Neither calculated nor measured, every value below is a machine-learned model's estimate of what the named method would find. Some random noise has been added.

Using ML-predicted HSE06, we find that the pair binding energy for Cl on the O sublattice in the first coordination shell of one Cl atom in an interstitial position in anatase TiO2 (remark: all defects neutral) is about 2.7 eV.
Evaluating the work of separation for Ni(001) deposited over Cl at a coverage of 0.31 ML on rock salt-type TiN(001) (remark: this method has passed no lab check, and failed one on pairs that react) with ML-predicted r2SCAN+rVV10 gives about 0.6 J/m².
ML-predicted r2SCAN puts the bulk-to-interface transfer energy (dopant energy at the best interface site minus that in the semiconductor) for one Mn atom in an interstitial position at the interface between VIr and Si(001) (remark: an idealized interface) at -2.2 eV.
Based on ML-predicted r2SCAN+rVV10, the separation energy per unit area (after relaxation, impurity kept on the side that minimizes the energy) for the K(110)/Ni2Si(100) (Co2Si structure) interface with 3.9e14 atoms/cm² of N (remark: this method has passed no lab check, and failed one on pairs that react) is estimated at 1.64 J/m2.
This section concerns a vacancy decorated with one Ga and three N on adjacent substitutional sites in Ge (Fd-3m), whose cluster binding energy (isolated neutral vacancy and dopants minus the neutral cluster) in ML-predicted HSE06 is 6.0 eV.
The ML-predicted r2SCAN+rVV10 number for the relaxed separation energy per unit area of the Pb(001)/β-YF3-type YF3(001) interface after the addition of a sheet density of 7.7e14 O atoms per cm² (remark: this method failed a lab check: a work of adhesion's change between two substrates) is 1.0 J/m2.
For the incremental binding energy (separate cluster and interstitial minus the combined complex, all neutral) of the complex formed when a single Pd interstitial joins a complex of one vacancy and four In on adjoining lattice sites in silicon, ML-predicted HSE06 yields 1.69 eV.
With the ML-predicted r2SCAN+rVV10 functional, the relaxed separation work for the Co(0001)-on-corundum-type In2O3(01-12) interface carrying O at 0.26 monolayer coverage (remark: this method failed a lab check: a work of adhesion's change between two substrates) works out to 1.11 J/m².
Within the ML-predicted HSE06 approximation, the association energy (energy released on pairing, with all species neutral) for the 1NN complex of a single Ge atom replacing Si with an extra Co atom between lattice sites in silicon takes the value about 0.16 eV.
ML-predicted r2SCAN predicts the segregation energy (final minus initial energy as the dopant leaves the semiconductor interior for the best interface site) for the P_Si substitutional defect placed at the Ca (fcc)-on-SiGe(001) interface (remark: an idealized interface) to be -0.33 eV.
For reference, the ML-predicted HSE06 pair binding energy for the Sb-on-O substitution and W on the Be sublattice in adjacent positions in the BeO lattice (remark: all defects neutral) is 5.7 eV.
ML-predicted r2SCAN interfacial work of separation for the RuAl(110)/Re-ended ReB2(0001) (rhenium diboride structure) boundary decorated with 9.8e14 O atoms per square centimetre (remark: not checked against measurements): 1.2 J/m2.
The ML-predicted r2SCAN number for the work of separation (relaxed, with the impurity staying on whichever surface gives the lower energy) of the Pt(001)/baddeleyite-type HfO2(-111) boundary decorated with 1 ML of O (remark: not checked against measurements) is 0.15 J/m2.
The ML-predicted r2SCAN+rVV10 relaxed work of adhesion for Ru(0001) on tugarinovite-type MoO2(100) with 12.2 atoms of Ti per square nanometre where the two meet (remark: this method has passed no lab check, and failed one on pairs that react) is about 3.9 J/m².
Note that the ML-predicted HSE06 defect-defect binding energy for the S interstitial next to the Hf_i defect in In0.5Ga0.5As, with In and Ga in alternate (001) planes (the real alloy is mostly random) (remark: all defects neutral) is 1.3 eV.
In the ML-predicted r2SCAN description of W(110) in contact with PtSi(111) (MnP structure) across an interface containing F at 6.8 atoms per nm² (remark: not checked against measurements), the relaxed work of separation (cost per unit area of detaching the film, with the impurity on the more favourable face) is 0.7 J/m².
ML-predicted HSE06 | interstitial Mn added to the dopant-decorated vacancy Sb3V in Ge (Fd-3m) | capture energy (drop in energy on adding one neutral interstitial to the neutral cluster) | about 2.2 eV
